| formula | symmetry | method | average electron effective mass [m₀] |
|---|---|---|---|
| trigonal KRb2TlF4 | P-31m | ML-r2SCAN+rVV10 | 0.79 |